Properties predicted by machine learning for materials that may not exist (not calculations).

rhombohedral Ta2GeN (No. 166)
functional: ML-r2SCAN meta-GGA
heat of formation: -0.5 eV/atom

ScAg3PdO4 (P3)
functional: ML-r2SCAN meta-GGA
heat of formation: -1.2 eV/atom

tetragonal RuGeO4 (No. 109)
functional: ML-r2SCAN meta-GGA
heat of formation: -1.5 eV/atom

orthorhombic RbCaBeVPo2S2 (No. 70)
functional: ML-r2SCAN+rVV10
heat of formation: -1.2 eV/atom

monoclinic Li2MgSiTe4 (No. 4)
functional: ML-r2SCAN meta-GGA
heat of formation: -0.8 eV/atom

tetragonal Nb5CoGa2 (No. 140)
functional: ML-r2SCAN meta-GGA
heat of formation: -0.3 eV/atom

tetragonal SrCa8Mg3Pt4Au4 (No. 99)
functional: ML-r2SCAN meta-GGA
heat of formation: -0.8 eV/atom

C14H8Cl4K2O5 (C2/c)
functional: ML-r2SCAN+rVV10
heat of formation: -0.5 eV/atom

GeSrMo6S8 (P1)
functional: ML-r2SCAN meta-GGA
heat of formation: -0.9 eV/atom

monoclinic Ca3CeTh2P6 (No. 4)
functional: ML-r2SCAN+rVV10
heat of formation: -1.6 eV/atom

CoSn2GaO6 (C2/c)
functional: ML-r2SCAN+U
heat of formation: -1.7 eV/atom

monoclinic Ba3La2ScTe6 (No. 12)
functional: ML-r2SCAN+rVV10
heat of formation: -1.9 eV/atom